Calculated results with some random noise added

compound	symmetry	case	method	remark	result
β-Ga2O3	-	carbon at an oxygen site next to nitrogen in place of one oxygen atom	approximate HSE06	C_O–N_O(+4) may not be converged; the host may rearrange around C_O–N_O(+4)	ε(+4/+3) above the valence band maximum 0.37 eV
4H-SiC	-	Cl_C-H_i pair	approximate HSE06	-	thermodynamic charge transition level (+1/0) from the valence band 1.63 eV
alpha-Al2O3	R-3c	O interstitial with one O atom in an interstitial position as its nearest neighbour	approximate HSE06	O_i–O_i(-4) may not be converged	transition level above valence band (-2/-4) 4.43 eV
SiGe, ordered as zinc blende (the real alloy is random)	-	As-on-Si substitution in the first coordination shell of a vacancy left by a missing Si atom	approximate HSE06	As_Si–v_Si(0) can rearrange into a lower defect; As_Si–v_Si(-1) can rearrange into a lower defect	0/-1 thermodynamic level (from VBM) -0.16 eV
monoclinic HfO2	P21/c	Lu on Hf's site next to Zr on Hf's site	approximate HSE06	-	+1/0 charge-state transition energy above the VBM -0.18 eV
Hf0.5Zr0.5O2 in hafnia's polar orthorhombic form, with Hf and Zr in alternate (001) planes	-	nearest-neighbour pair of the Ga_Hf substitutional defect and Ta at a site normally held by Hf	approximate HSE06	the host may rearrange around Ga_Hf–Ta_Hf(+2)	ε(+2/+1) above the valence band maximum 0.38 eV
monoclinic ZrO2	-	complex of Sr in place of one Zr atom and a H_i interstitial	approximate HSE06	the host may rearrange around Sr_Zr–H_i(+1)	transition level for +1/-1 relative to the VBM 0.78 eV
alpha-GaN	-	first-neighbour pair formed by Be on the Ga sublattice and the As-on-N substitution	approximate HSE06	As_N–Be_Ga(+4) can rearrange into a lower defect; As_N–Be_Ga(+4) has rearranged away from the named sites; As_N–Be_Ga(+4) may not be converged; As_N–Be_Ga can rearrange into a lower defect	ε(+4/+2) − E_V 0.43 eV
crystalline InGaZnO4, with Ga and Zn ordered in rows	-	interstitial F and one N atom in place of a host O atom side by side	approximate HSE06	N_O–F_i(+1) can rearrange into a lower defect; the host may rearrange around N_O–F_i(+1); N_O–F_i(0) can rearrange into a lower defect; the host may rearrange around N_O–F_i(0); N_O–F_i can rearrange into a lower defect	+1/0 level, VBM-referenced 1.8 eV
α-quartz SiO2	-	C_O-Mg_Si pair	approximate HSE06	-	transition level for 0/-1 relative to the VBM 4.93 eV
diamond-cubic Ge	-	complex of silicon at a germanium site and the germanium vacancy	approximate HSE06	-	location of ε(-2/-3) above the valence band edge 1.08 eV
rock-salt MgO	-	Li in place of one Mg atom paired with Ti replacing a Mg atom	approximate HSE06	-	+1/0 ionization level above the VBM 3.63 eV